Estimated by a model fitted to DFT

Formula, Functional, Remark, Work of separation [J/m²]
Pnma Co2Si(001) on Fm-3m Pb(100), ML-r2SCAN+rVV10, -, 2
film of SrNbO₃(101) on YGe₃(010), ML-r2SCAN+rVV10, -, 3.1
Ca(001)/MoC(10−10) (tungsten carbide type), ML-r2SCAN+rVV10, "this method has passed no lab check, and failed one on pairs that react", 2.8
Ir(001)/MoB₂(10−14) (rhombohedral MoB₂ type), ML-r2SCAN+rVV10, "this method has passed no lab check, and failed one on pairs that react", 4.9
Ce(001)/YF₃(010) (β-YF3 type), ML-r2SCAN+rVV10, this method failed a lab check: a work of adhesion's change between two substrates, 0.8
film of LiTl(110) on Co₂MnGa(100), ML-r2SCAN+rVV10, -, 2.4
film of CuS(0001) on SnS₂(0001), ML-r2SCAN+rVV10, this method failed a lab check: work of separation, 1.1
Pt(001)/LiGaO₂(100) (β-NaFeO2 type), ML-r2SCAN+rVV10, this method failed a lab check: a work of adhesion's change between two substrates, 2
film of Be(0001) on CoSn₂(110), ML-r2SCAN+rVV10, -, 1.8
film of Cd(0001) on PrN(100), ML-r2SCAN+rVV10, this method failed a lab check: work of separation, 0.9
film of CoGe(100) on YZn(100), ML-r2SCAN+rVV10, -, 3.5
Y(0001)/C(0001) (graphite structure), ML-r2SCAN+rVV10, this method failed its lab check, 1
film of NbP(101) on Lu₂SiO₅(10-1), ML-r2SCAN+rVV10, this method failed a lab check: work of separation, 1.1
film of KN₃(112) on MgMoO₄(110), ML-r2SCAN+rVV10, -, 0.5
Ni(111)/Ti₅Si₃(10−10) (Mn5Si3 type), ML-r2SCAN+rVV10, "this method has passed no lab check, and failed one on pairs that react", 4.6
film of ScAlO₃(100) on RbAu(110), ML-r2SCAN+rVV10, -, 0.9
film of WSi₂(110) on Mg₄Ta₂O₉(0001), ML-r2SCAN+rVV10, this method failed a lab check: work of separation, 0.9
film of Sr₂Ge(001) on Pr₂O₂S(01-11), ML-r2SCAN+rVV10, -, 0.7
film of Ag(110) on ScPtSb(110), ML-r2SCAN+rVV10, this method failed a lab check: work of separation, 1.8
film of ZrTe₂(0001) on PtAl(111), ML-r2SCAN+rVV10, -, 1.3
film of K(110) on BaF₂(110), ML-r2SCAN+rVV10, this method failed a lab check: work of separation, 0.3
Fm-3m Ag(100) on Pm-3n Nb3Au(110), ML-r2SCAN+rVV10, -, 2.9
film of Ac(100) on Ca₃Ti₂O₇(100), ML-r2SCAN+rVV10, this method failed a lab check: work of separation, 1.5
film of Mo₃Ge(100) on ScAlN₂(010) [wurtzite (10-10)], ML-r2SCAN+rVV10, this method failed a lab check: work of separation, 2.9
film of TiH₂(101) on ZrGe₂(010), ML-r2SCAN+rVV10, -, 2.5
film of YbSi₂(10-11) on Mg₂Si(111), ML-r2SCAN+rVV10, this method failed a lab check: work of separation, 0.9
Pm-3m LaPb3(110) on R3m NiS(10-11), ML-r2SCAN+rVV10, -, 1.9
film of TiGa₃(101) on trigonal Pr₂O₃(0001), ML-r2SCAN+rVV10, this method failed a lab check: work of separation, 1.4
film of ScSb(100) on TlF(100), ML-r2SCAN+rVV10, this method failed a lab check: work of separation, 0.4
P6/mmm HfB2(10-11) on Pnma Li3PO4(101), ML-r2SCAN+rVV10, this method failed a lab check: work of separation, 0.8
film of MoSe₂(0001) on LiF(100), ML-r2SCAN+rVV10, -, 0.3
film of Ag₂ZnSiS₄(010) on La₂O₂Se(01-11), ML-r2SCAN+rVV10, -, 0.6